1. K(110) on HfSiO4(100) (zircon structure): ML-r2SCAN+rVV10 (remark: this method failed a lab check) angle of contact 0 °
2. SrSn3Se4 (Pm, No. 6): ML-r2SCAN+rVV10 and r2SCAN longitudinal piezoelectric d constant maximised over direction 23 pC/N
3. Sr4Rh7Ag6 (Im-3m): ML-DFT (r2SCAN) imaginary dielectric function ε_2 (interband only) at 0.5 eV 64
4. DySc3(BO3)4 (R32, No. 155): ML-DFT (r2SCAN) (remark: 4f moments left out) magnetization M 0.00 μB per atom
5. Ga7Zr2 (P-31m, No. 162): ML-DFT (r2SCAN) real dielectric function ε_1(633 nm) -8
6. MnFe3S4 (P21): ML-r2SCAN shifted to the HSE06 gap real part of the refractive index for E ∥ c at 589 nm 3.0
7. Fe4Ru3Zn (P4/nmm, No. 129): ML-DFT (r2SCAN) spin polarisation at the Fermi level -6 %
8. AgZr2(TaO4)3 (R-3c, No. 167): ML-DFT (r2SCAN) vibrational free energy at 200 K 50 meV atom⁻¹
9. Ca4HfZr3Sn24 (P4/mmm, No. 123): ML-DFT (r2SCAN) cohesive energy E_c 3.7 eV per atom
10. Sm4Pd4Si3 (C2/c): ML-DFT (r2SCAN) hyperbolic spectral bandwidth Δ(ħω) 0.00 eV
11. Sr2CuAu3Sb4 (P-4m2, No. 115): ML-r2SCAN+rVV10 imaginary dielectric function ε_2 (interband only) at 1 eV 13
12. Zr6Zn5Al (Cmmm, No. 65): ML-DFT (r2SCAN) V/N 19 Å³/atom
13. CaMoSnO4 (Imma, No. 74): ML-r2SCAN shifted to the HSE06 gap n(0) 2.2
14. YCu3Ge (P4/nmm): ML-DFT (r2SCAN) imaginary dielectric function ε_2 (interband only) at 1.5 eV 17
15. La2Mg2CdCo3Sb13 (P4/mmm, No. 123): ML-r2SCAN+rVV10 66 component of the elastic stiffness tensor in Voigt notation 37 GPa
16. GaAuN2 (P3m1, No. 156), at a temperature of 300 K: ML-DFT (r2SCAN) frequency at 50% cumulative lattice thermal conductivity 92 cm-1